ML estimates.

When a (102) slab of CdLu2Se2S3 (P-1, triclinic) (from the bulk band edges) is calculated with ML-r²SCAN, the VBM depth below vacuum is 5.56 eV.

When the (110) surface of Sr3Ga2As4 (C2/c) (from the bulk band edges) is calculated with ML-HSE, the VBM depth below vacuum is 3.61 eV.

When a (101) slab of LiYSe2 (Pnma, orthorhombic) (from the bulk band edges) is calculated with ML-HSE, the VBM depth below vacuum is 5.68 eV.

When a (010) slab of cesium tetrachlorocuprate (P2_1/m, monoclinic) (from the bulk band edges) is calculated with ML-r²SCAN+rVV10, the VBM depth below vacuum is 5.91 eV.

We ran ML-HSE on a (0001) slab of Ga2InSe4 (P-3m1, trigonal) (from the bulk band edges) and found that its VBM depth below vacuum is 5.39 eV.

When the (111) surface of Ca2CeS4 (Pbam) (from the bulk band edges) is calculated with ML-HSE, the VBM depth below vacuum is 5.90 eV.

When the (110) surface of PbTiO4 (I41md) (from the bulk band edges) is calculated with ML-r²SCAN, the VBM depth below vacuum is 7.71 eV.

When the (100) surface of SrPa(AsO4)2 (C2/m) (from the bulk band edges) is calculated with ML-HSE, the VBM depth below vacuum is 6.12 eV.

When the (10-13) surface of CaMg2Sb2 (P-3m1) (from the bulk band edges) is calculated with ML-HSE, the VBM depth below vacuum is 4.06 eV.

We ran ML-HSE on the (130) surface of Sn4GeS5 (I4) (from the bulk band edges) and found that its VBM depth below vacuum is 4.46 eV.

When the (22-1) surface of CuMo2SbO8 (C2/c) (from the bulk band edges) is calculated with ML-r²SCAN, the VBM depth below vacuum is 5.80 eV.

We ran ML-r²SCAN on the (0001) surface of Cu2V2O7 (P63/mcm) (from the bulk band edges) and found that its VBM depth below vacuum is 7.18 eV.

We ran ML-HSE on the (001) surface of NaCe5S8 (I-4) (from the bulk band edges) and found that its VBM depth below vacuum is 4.96 eV.

We ran ML-r²SCAN+rVV10 on a (11-26) slab of GaHF4 (R3c, rhombohedral) (from the bulk band edges) and found that its VBM depth below vacuum is 11.33 eV.

We ran ML-r²SCAN on the (001) surface of Tl2RuO4 (Pnma) (from the bulk band edges) and found that its VBM depth below vacuum is 5.20 eV.

We ran ML-r²SCAN+rVV10 on a (001) slab of CdK2SiTe2Se2 (C2, monoclinic) (from the bulk band edges) and found that its VBM depth below vacuum is 4.82 eV.